Machine-learning estimates (not calculations)

Calculations on Sc3In2Sn3 (space group I4cm) with ML-DFT-r2SCAN yield a real permittivity ε′ at 633 nm of -5. With ML-DFT-r2SCAN, we obtain for Al1 Cu3 Ta8 (space group P4/mmm) a real permittivity ε′ at 633 nm of 0. Calculations on Mn4 Nb1 Zr1 (space group R3m) with ML-DFT-r2SCAN yield a real permittivity ε′ at 633 nm of 1. With ML-DFT-r2SCAN, we obtain for Gd1 Pd2 S4 (space group P4/mmm) a real permittivity ε′ at 633 nm of 8. With ML-DFT-r2SCAN, we obtain for Cu2 In1 Sc2 (space group Cmmm) a real permittivity ε′ at 633 nm of -2. Calculations on Y2Ir2Ge (space group Immm) with ML-DFT-r2SCAN yield a real permittivity ε′ at 633 nm of 2. Calculations on BaAlBi4 (space group C222) with ML-r2SCAN+rVV10 yield a real permittivity ε′ at 633 nm of -3. With ML-DFT-r2SCAN, we obtain for Zr6In4C3H2 (space group P-3m1) a real permittivity ε′ at 633 nm of 2. With ML-DFT-r2SCAN, we obtain for Ba1 P2 Pd4 Zn1 (space group P4/mmm) a real permittivity ε′ at 633 nm of -4. With ML-DFT-r2SCAN, we obtain for Cr1 Ir1 Mg2 (space group Fm-3m) a real permittivity ε′ at 633 nm of 0. With ML-DFT-r2SCAN, we obtain for Y2WZn6 (space group P-3m1) a real permittivity ε′ at 633 nm of -3. Calculations on Cu2 Rh1 Sc3 Sn2 (space group I4/mmm) with ML-DFT-r2SCAN yield a real permittivity ε′ at 633 nm of 3. Calculations on Mn1 Pd3 V1 (space group C2/c) with ML-DFT-r2SCAN yield a real permittivity ε′ at 633 nm of 0. With ML-DFT-r2SCAN, we obtain for Ir4 Sc1 Y1 (space group F-43m) a real permittivity ε′ at 633 nm of -6. With ML-DFT-r2SCAN, we obtain for Rh2SnSb (space group Pmn21) a real permittivity ε′ at 633 nm of 6. With ML-DFT-r2SCAN, we obtain for Co4PtSb (space group C2/m) a real permittivity ε′ at 633 nm of -5. Calculations on Ga1 Ge1 Ni4 Sc2 (space group P-43m) with ML-DFT-r2SCAN yield a real permittivity ε′ at 633 nm of 0. With ML-DFT-r2SCAN, we obtain for titanium monosulfide (space group P-6m2) a real permittivity ε′ at 633 nm of 7. Calculations on Ni1 Pt3 Zn2 (space group P-4m2) with ML-DFT-r2SCAN yield a real permittivity ε′ at 633 nm of -8. Calculations on Ga6 Pd3 Sr1 Zr2 (space group P31m) with ML-DFT-r2SCAN yield a real permittivity ε′ at 633 nm of 2. Calculations on C1 N2 Ti3 (space group Amm2) with ML-DFT-r2SCAN yield a real permittivity ε′ at 633 nm of -1. Calculations on Al14 Ba6 In4 Pd21 Y5 (space group Cm) with ML-DFT-r2SCAN yield a real permittivity ε′ at 633 nm of -6. With ML-DFT-r2SCAN, we obtain for Mo4TaC4 (space group I4/m) a real permittivity ε′ at 633 nm of 0. Calculations on K1 La2 Ni3 (space group Fmmm) with ML-DFT-r2SCAN yield a real permittivity ε′ at 633 nm of -1. Calculations on Mn2 Pd3 Pt1 (space group Cmmm) with ML-DFT-r2SCAN yield a real permittivity ε′ at 633 nm of 3. Calculations on Al2 Si1 Ti6 (space group P-62m) with ML-DFT-r2SCAN yield a real permittivity ε′ at 633 nm of -1. Calculations on Al2ZnPtRhAu (space group Pmmm) with ML-DFT-r2SCAN yield a real permittivity ε′ at 633 nm of -6. With ML-r2SCAN+rVV10, we obtain for Ag1 As2 Ba1 (space group Cmcm) a real permittivity ε′ at 633 nm of 2. With ML-DFT-r2SCAN, we obtain for As4 La2 Li1 Rh3 (space group P-4m2) a real permittivity ε′ at 633 nm of 1. With ML-DFT-r2SCAN, we obtain for In5 Sc6 Ta1 (space group Cmmm) a real permittivity ε′ at 633 nm of 2. With ML-DFT-r2SCAN, we obtain for SrCuZn (space group P-62m) a real permittivity ε′ at 633 nm of -10. With ML-DFT-r2SCAN, we obtain for Co2 Mo1 Pd1 Si3 W2 (space group Amm2) a real permittivity ε′ at 633 nm of 5.